Task: estimate the ML-r2SCAN result for Tm2TiO5 (Pnma) (temp. 300 K).
Answer: lattice thermal conductivity κ_pure of isotopically pure material 8 W m⁻¹ K⁻¹

Task: estimate the ML-r2SCAN with HSE06 band edges result for Y2In on c-BN (001) (remark: this method failed a lab check).
Answer: electron barrier height 3.4 eV

Q: What does ML-r2SCAN give for Cl in Pd at 500 K?
A: The Gibbs energy of GB segregation is -0.9 eV.

Q: What does ML-r2SCAN+rVV10 give for amorphous SiAlON (35.6 at.% Si, 4 at.% Al, 27.2 at.% O and 33.3 at.% N) (remark: a learned potential made the glass)?
A: The formation energy is -1.8 eV per atom.

Q: What does ML-r2SCAN give for KGe8H (P2/m)?
A: The rigidity modulus is 34 GPa.

Q: What does an ML model of the study of adsorption in HSE06 (starting from r2SCAN's structures) give for the (100) surface of Ba2Sn3Te8 (P21)?
A: The HSE06 adsorption energy of OH is 0.5 eV.

Task: estimate the ML model of the study of a defect (r2SCAN+rVV10, against HSE06's band edges, with one trapped carrier's self-interaction removed) result for a zinc vacancy (V_Zn) in ZnSiTe3 (P42/mnm) (remark: further charges may be stable).
Answer: mid-gap defect formation energy in the most favourable chemical-potential limit 0.6 eV

Q: What does ML-r2SCAN+rVV10 with HSE06 band edges give for the BaF2 (111)–CuZn (110) interface?
A: The electron barrier height is 3.5 eV.